Approximate values from a learned model for materials that may not exist (not calculations):

Calculations on Sb2N2S3F12 (C2) with ML-r2SCAN meta-GGA yield a ∂E_g/∂p of -39 meV/GPa.
With ML-r2SCAN meta-GGA, we obtain for GaPO4 (gallium orthophosphate) (No. 4) a ∂E_g/∂p of 53 meV/GPa.
With ML-r2SCAN meta-GGA, we obtain for PbCAsO5 (No. 152) a ∂E_g/∂p of 3 meV/GPa.
With ML-r2SCAN meta-GGA, we obtain for Al(SeO3)(OLi) (No. 2) a ∂E_g/∂p of 4 meV/GPa.
With ML-r2SCAN+rVV10, we obtain for KRb3Pd4I8 (C222) a ∂E_g/∂p of -119 meV/GPa.
With ML-r2SCAN+U, we obtain for CoSc3(PO4)4 (No. 6) a ∂E_g/∂p of 17 meV/GPa.
Calculations on K2MgGaBr7 (No. 74) with ML-r2SCAN meta-GGA yield a ∂E_g/∂p of 10 meV/GPa.
Calculations on ErZnAsO (No. 129) with ML-r2SCAN meta-GGA (remark: 4f levels left out) yield a ∂E_g/∂p of 10 meV/GPa.
With ML-r2SCAN+U, we obtain for SrLaMoHfO6 (No. 1) a ∂E_g/∂p of -7 meV/GPa.
Calculations on BaZnV2O7 (barium zinc divanadate) (No. 14) with ML-r2SCAN meta-GGA yield a ∂E_g/∂p of -9 meV/GPa.
Calculations on C5H5NO3AsCo (No. 14) with ML-r2SCAN+rVV10 yield a ∂E_g/∂p of -36 meV/GPa.
With ML-r2SCAN meta-GGA, we obtain for AgK5O8 (No. 110) a ∂E_g/∂p of 12 meV/GPa.
With ML-r2SCAN+U, we obtain for Al2MgMnO6 (No. 12) a ∂E_g/∂p of 30 meV/GPa.
With ML-r2SCAN+rVV10, we obtain for ordered Sr0.5Ca1.5MnSe3 (No. 2) a ∂E_g/∂p of -61 meV/GPa.
Calculations on La2Al3Rh2W3F30 (No. 4) with ML-r2SCAN+U yield a ∂E_g/∂p of 11 meV/GPa.
With ML-r2SCAN+rVV10, we obtain for Ac3Y3FeSi2S14 (No. 143) a ∂E_g/∂p of -14 meV/GPa.
With ML-r2SCAN meta-GGA, we obtain for Ba6Ir2Se3O9 (No. 87) a ∂E_g/∂p of -6 meV/GPa.
Calculations on Na5AgGe2S7 (C2/c) with ML-r2SCAN meta-GGA yield a ∂E_g/∂p of 52 meV/GPa.
With ML-r2SCAN meta-GGA, we obtain for Ti3As2(PO4)6 (No. 146) a ∂E_g/∂p of 23 meV/GPa.
Calculations on ascharite (Mg2[B2O4(OH)](OH)) with ML-r2SCAN meta-GGA yield a ∂E_g/∂p of 76 meV/GPa.
With ML-r2SCAN+rVV10, we obtain for Cs2Ba2CeSb2S11 (No. 10) a ∂E_g/∂p of -4 meV/GPa.
With ML-r2SCAN meta-GGA, we obtain for Sr2InNbO6 (P21/c) a ∂E_g/∂p of 27 meV/GPa.
Calculations on CuTcO4 (No. 2) with ML-r2SCAN+U yield a ∂E_g/∂p of -46 meV/GPa.
With ML-r2SCAN+U, we obtain for weberite-type Na2NiCrF7 a ∂E_g/∂p of 11 meV/GPa.